Surrogate-model predictions

compound  functional  remark  result
Pm-3m MgPd(110) on top of Fd-3m TiW(100) [bcc (100)]  ML-r²SCAN+rVV10  -  separation work 3.06 J/m2
P42/mnm SnO2(110) on top of Pm-3m ScF3(110)  ML-r²SCAN+rVV10  -  separation work 1.47 J/m2
P4/mbm Mo3B2(100) on Fm-3m Ca(110)  ML-r²SCAN+rVV10  -  separation work 2.35 J/m2
I4/mmm WSi2(001) on P63/mmc ZrNi3(10-11)  ML-r²SCAN+rVV10  -  separation work 5.15 J/m2
C2/m Ni3Sn4(100) on top of Pnma NiGe(101)  ML-r²SCAN+rVV10  -  separation work 2.97 J/m2
Pm-3m TbMg(100) on C2/m Hf2Te(001)  ML-r²SCAN+rVV10  -  separation work 1.88 J/m2
Fm-3m Ir(100) on top of P63/mmc La(0001)  ML-r²SCAN+rVV10  -  separation work 4.73 J/m2
P42/mnm MoO2(101) on Immm Ti3B4(001)  ML-r²SCAN+rVV10  -  separation work 3.25 J/m2
Pbam Ru5Si3(100) on top of Fddd RuAl2(101)  ML-r²SCAN+rVV10  this method failed a lab check: work of separation  separation work 4.13 J/m2
Pnma PtGe(001) on P6/mmm ScB2(0001)  ML-r²SCAN+rVV10  -  separation work 3.39 J/m2
Fm-3m TaC(100) on I4/mmm Bi2O2Se(101)  ML-r²SCAN+rVV10  this method failed a lab check: work of separation  separation work 1.02 J/m2
Fm-3m Co2FeAl(100) on top of Fm-3m Yb(100)  ML-r²SCAN+rVV10  -  separation work 2.37 J/m2
Im-3m Ta(110) on top of P-62m Pt2Ge(10-11)  ML-r²SCAN+rVV10  -  separation work 4.74 J/m2
Pnma IrSi(011) on top of P-31m CaSb2O6(10-11)  ML-r²SCAN+rVV10  this method failed a lab check: work of separation  separation work 2.32 J/m2
CuAu(101) on TiO2(001) (brookite structure)  ML-r²SCAN+rVV10  this method failed a lab check: a work of adhesion's change between two substrates  ideal work of separation (W_sep) 0.81 J/m2
Pm-3m YbIn(111) on top of Pm-3m TiIr3(111)  ML-r²SCAN+rVV10  -  separation work 3.39 J/m2